Estimates from a network trained on simulations for possibly hypothetical materials (not first-principles results)

Task: estimate the ML-r2SCAN+rVV10 result for FeP2(001) with an In(110) overlayer (remark: this method failed a lab check).
Answer: work of separation 1.90 J/m²

Q: What does ML-r2SCAN+rVV10 give for BaTe3(001) with a TiN(100) overlayer (remark: this method failed a lab check)?
A: The work of separation is 0.78 J/m².

Task: estimate the ML-r2SCAN+rVV10 result for Pb3S(110) [Cmcm] with an Al(100) overlayer, lattice match 4 (remark: this method failed a lab check).
Answer: work of separation 0.93 J/m²

Q: What does ML-r2SCAN+rVV10 give for P-421m BaS3(001) on P-43m Cu3VSe4(100) (remark: this method failed a lab check)?
A: The work of separation is 0.63 J/m².

Task: estimate the ML-r2SCAN+rVV10 result for PtF4(110) with an Ag3PSe4(010) overlayer (remark: this method failed a lab check).
Answer: work of separation 0.90 J/m²

Q: What does ML-r2SCAN+rVV10 give for HfSiO4(110) with a MoSe2(0001) overlayer, lattice match 2 (remark: this method failed a lab check)?
A: The work of separation is 0.28 J/m².

Task: estimate the ML-r2SCAN+rVV10 result for SrS2(100) with an OsSb2(110) overlayer (remark: this method failed a lab check).
Answer: work of separation 0.88 J/m²

Task: estimate the ML-r2SCAN+rVV10 result for Rb2Te(110) with a Se(10-10) overlayer (remark: this method failed a lab check).
Answer: work of separation 0.34 J/m²

Task: estimate the ML-r2SCAN+rVV10 result for R-3m Bi4Se3(0001) on Fm-3m MgO(100) (remark: this method failed a lab check).
Answer: work of separation 0.34 J/m²

Task: estimate the ML-r2SCAN+rVV10 result for BaZnOS(010) with a HfSi2(021) overlayer (remark: this method failed a lab check).
Answer: work of separation 0.61 J/m²

Q: What does ML-r2SCAN+rVV10 give for CsCl(100) with a NaBr(100) overlayer (remark: this method failed a lab check)?
A: The work of separation is 0.26 J/m².

Q: What does ML-r2SCAN+rVV10 give for F-43m BP(110) on Fm-3m NdSe(100) (remark: this method failed a lab check)?
A: The work of separation is 1.52 J/m².

Q: What does ML-r2SCAN+rVV10 give for CuGaSe2(101) with a SrF2(110) overlayer (remark: this method failed a lab check)?
A: The work of separation is 0.42 J/m².

Task: estimate the ML-r2SCAN+rVV10 result for GaP(110) with a CaZrO3(001) overlayer (remark: this method failed a lab check).
Answer: work of separation 1.43 J/m²

Q: What does ML-r2SCAN+rVV10 give for ZnGeAs2(100) with a GaS(0001) overlayer (remark: this method failed a lab check)?
A: The work of separation is 0.25 J/m².

Q: What does ML-r2SCAN+rVV10 give for cubic LaAlO3(110) with a Bi2Ir2O7(100) overlayer (remark: this method failed a lab check)?
A: The work of separation is 1.39 J/m².

Task: estimate the ML-r2SCAN+rVV10 result for Pm-3m BaMoO3(110) on I-4 ZnGa2Se4(001) (remark: this method failed a lab check).
Answer: work of separation 1.03 J/m²

Q: What does ML-r2SCAN+rVV10 give for Fm-3m Ag(110) on P3221 SiO2(10-10) (remark: this method failed a lab check)?
A: The work of separation is 1.53 J/m².

Q: What does ML-r2SCAN+rVV10 give for MgWO4(010) with a Rh2S3(001) overlayer (remark: this method failed a lab check)?
A: The work of separation is 0.55 J/m².

Task: estimate the ML-r2SCAN+rVV10 result for I4/mcm Mo5Si3(110) on Ia-3 Sc2O3(100) (remark: this method failed a lab check).
Answer: work of separation 1.80 J/m²

Q: What does ML-r2SCAN+rVV10 give for SrPd2(111) with a ZnTiO3(0001) overlayer (remark: this method failed a lab check)?
A: The work of separation is 2.26 J/m².

Task: estimate the ML-r2SCAN+rVV10 result for MoSe2(0001) with a SrMg(110) overlayer (remark: this method failed a lab check).
Answer: work of separation 0.83 J/m²

Task: estimate the ML-r2SCAN+rVV10 result for RuAs2(010) with a CaF2(111) overlayer (remark: this method failed a lab check).
Answer: work of separation 0.27 J/m²

Task: estimate the ML-r2SCAN+rVV10 result for P-3m1 ZrS2(0001) on Fd-3m LiGa(111) (remark: this method failed a lab check).
Answer: work of separation 0.89 J/m²

Q: What does ML-r2SCAN+rVV10 give for P4/mbm KAlF4(102) on Fm-3m CaF2(110), fit 2 (remark: this method failed a lab check)?
A: The work of separation is 0.69 J/m².

Q: What does ML-r2SCAN+rVV10 give for AlP(110) with an YN(100) overlayer (remark: this method failed a lab check)?
A: The work of separation is 1.03 J/m².

Task: estimate the ML-r2SCAN+rVV10 result for Cu3VSe4(100) with an YOF(0001) overlayer (remark: this method failed a lab check).
Answer: work of separation 0.49 J/m²

Q: What does ML-r2SCAN+rVV10 give for P21/c Co2Al9(001) on Pnma Li3PO4(100) (remark: this method failed a lab check)?
A: The work of separation is 0.73 J/m².

Q: What does ML-r2SCAN+rVV10 give for BaAg5(0001) with a RbTbSe2(0001) overlayer (remark: this method failed a lab check)?
A: The work of separation is 0.32 J/m².

Q: What does ML-r2SCAN+rVV10 give for SrAl4O7(100) with a BaZnOS(110) overlayer (remark: this method failed a lab check)?
A: The work of separation is 1.50 J/m².

Q: What does ML-r2SCAN+rVV10 give for Ru(0001) with a Bi(0001) overlayer (remark: this method failed a lab check)?
A: The work of separation is 1.88 J/m².

Task: estimate the ML-r2SCAN+rVV10 result for LaCa2(10-10) [P6/mmm] with a PtCoO2(0001) overlayer (remark: this method failed a lab check).
Answer: work of separation 5.28 J/m²